Machine-learning estimates (not simulated directly).

| formula | symmetry | system | theory | remark | result |
|---|---|---|---|---|---|
| ordered Li1.5Cs0.5Bi | P-3m1, #164 | - | ML-rev-vdW-DF2 | - | predicted electronic band gap 0.0 eV |
| CsRbSm2S4 | P4/nbm, #125 | F_S, in the growth that favours it most | ML-r2SCAN+rVV10 with HSE06 band edges | further charges may be stable | defect formation enthalpy with the Fermi energy at midgap -0.3 eV |
| HfMg2C2 | Immm | - | ML-r2SCAN, from the Fermi surface | - | direction-averaged plasma frequency 2.9 eV |
| film of Au(111) on KCl(001) | - | - | ML-r2SCAN+rVV10 with HSE06 band edges | - | electron injection barrier 3.8 eV |